Estimates from a network trained on simulations for possibly hypothetical materials (not simulated directly)

With ML-r²SCAN with HSE06 band edges, we obtain for interstitial sodium (Na_i) in orthorhombic GdInWO6 (No. 33) (under the most favorable growth conditions for the defect) (remark: further charges may be stable) a defect formation energy with E_F halfway between the VBM and CBM of 1.14 eV.
With ML-DFT (r2SCAN), we obtain for orthorhombic LaAgTe2 (No. 19) (remark: without LO-TO splitting) a top zone-centre optical mode of 154 cm-1.
Calculations on Sc7Ga4Co5As5 (Pbam) with ML-DFT (r2SCAN) yield an estimated E_g of 0.00 eV.
With ML-DFT (r2SCAN), we obtain for crystalline Pd3Mn in contact with a-ZrO2, with 7 O/nm² at the interface (remark: a learned potential made the glass) an unrelaxed W_ad of 2.47 J/m2.
Calculations on amorphous Ge35Si32S33 with ML-r²SCAN with HSE06's shift (remark: a learned potential made the glass; this method failed a lab check) yield an estimated Tauc gap energy E_T of 1.07 eV.
With ML-DFT (r2SCAN), we obtain for a (10-10)-oriented trigonal ScPtCdGa surface (No. 164) a specific surface energy of 1.35 J/m2.
Calculations on monoclinic V3S4 (No. 12) with ML-r²SCAN+D4 yield a shear modulus of 63 GPa.
With ML-r²SCAN+rVV10, we obtain for a (10-11)-oriented hexagonal Hg surface (No. 194) a vacuum work function of 4.41 eV.
Calculations on hexagonal Sc7In4 (No. 187) with ML-DFT (r2SCAN) yield a B_0 of 68 GPa.
Calculations on Zr3MoN6 (Pna21) (temperature: 300) with ML-DFT (r2SCAN) yield an isotopically pure average lattice thermal conductivity at 300 K (r2SCAN, BTE) of 4.5 W/m-K.
Calculations on a (101)-oriented tetragonal KNa3Zr2Te6 surface (No. 139) (from the bulk band edges) with ML-r²SCAN+rVV10 yield an ionization potential (IP) of 4.15 eV.
Calculations on a F-43m BN(111)B/P63/mmc CaIn2P2(0001) stack, fit 3 with ML-r²SCAN+rVV10 with HSE06 band edges yield a VBO (BN relative to CaIn2P2) of -2.19 eV.
With ML-r²SCAN+rVV10 with HSE06 band edges, we obtain for a film of P63/mmc MnSb(10-11) on P-3m1 SrMg2Sb2(10-11) (remark: this method failed a lab check) an n-type SBH of 0.56 eV.
Calculations on a (20-1)-oriented monoclinic Zn2Zr5N8 surface (No. 12) with ML-DFT (r2SCAN) yield an ionization potential (IP) of 4.89 eV.
Calculations on a dilute solid solution of titanium in face-centered cubic Au with ML-DFT (r2SCAN) yield a heat of solution with respect to the pure elemental solute of -1.16 eV.
Calculations on P-3m1 Ba3MgNb2O9(10-12) on Pnma LaYO3(100) with ML-r²SCAN+rVV10 with HSE06 band edges yield a VBO (Ba3MgNb2O9 relative to LaYO3) of -0.33 eV.
With ML-r²SCAN+rVV10, we obtain for triclinic Hg2AtO4 (No. 2) a shear modulus of 18.2 GPa.
With ML-DFT (r2SCAN), we obtain for a (001)-oriented orthorhombic Mg6Zn9W5O30 surface (No. 61) an ionization potential (IP) of 6.54 eV.
Calculations on the (210) surface of ZrCoSi (Pnma) with ML-RPBE yield an energy of oxygen adsorption with the revised Perdew–Burke–Ernzerhof (RPBE) functional of -1.36 eV.
Calculations on a dilute solid solution of magnesium in rhombohedral Bi (No. 166) with ML-r²SCAN+rVV10 yield a heat of solution with respect to the pure elemental solute of 0.38 eV.
Calculations on a (114)-oriented orthorhombic Al3Se surface (No. 63) with ML-DFT (r2SCAN) yield a specific surface energy of 0.49 J/m2.
With an ML model of a dielectric-dependent hybrid+SOC, we obtain for the β-(Ga0.75In0.25)2O3–β-Al0.75In0.25GaO3 heterointerface, strained to β-AlGaO3 (−201) (remark: this method failed a lab check) a CBO (β-Al0.75In0.25GaO3 relative to β-Ga1.5In0.5O3) of 0.75 eV.
With ML-r²SCAN+U, we obtain for triclinic Y2Ni2O5 (No. 2) an estimated E_g of 2.61 eV.
Calculations on a (111)-oriented tetragonal GdBiTaV5O18 surface (No. 100) (from the bulk band edges) with ML-DFT (r2SCAN) yield an ionization potential (IP) of 7.99 eV.
Calculations on monoclinic CdSb2F8 (No. 12) with ML-HSE06 with spin-orbit coupling where it matters yield an electron effective mass of 1.12 m0.
With an ML model of a dielectric-dependent hybrid+SOC, we obtain for the β-Al0.5In0.5GaO3–β-Al1.25In0.5Ga0.25O3 heterointerface, strained to β-Al0.5Ga1.5O3 (010) (remark: this method failed a lab check) a VBO (β-Al0.5In0.5GaO3 relative to β-Al1.25In0.5Ga0.25O3) of 0.37 eV.
With ML-DD-r²SCANH with spin-orbit coupling, we obtain for orthorhombic Na2SeS4 (No. 62) an estimated E_g of 3.40 eV.
Calculations on a nitrogen vacancy (VN) in orthorhombic BaSnN2 (No. 64) (under the most favorable growth conditions for the defect) with ML-r²SCAN with HSE06 band edges (remark: further charges may be stable) yield a defect formation energy with E_F halfway between the VBM and CBM of 0.59 eV.
With ML-DFT (r2SCAN), we obtain for crystalline Ta3Nb in contact with a-HfO2, with 2 O/nm² at the interface (remark: a learned potential made the glass; this method failed a lab check) an effective work function (EWF) of 3.79 eV.
With ML-DD-r²SCANH with spin-orbit coupling, we obtain for tetragonal Na2CaGeO4 (No. 82) an estimated E_g of 7.32 eV.
With ML-RPBE, we obtain for the (001) surface of NdCo2Ge2 (I4/mmm) an energy of nitrogen adsorption with the revised Perdew–Burke–Ernzerhof (RPBE) functional of -0.11 eV.
With ML-r²SCAN, without spin-orbit coupling, over all directions, we obtain for K7CaTb2Br3Cl12 (Cmcm) an electron effective mass of 3.1 m0.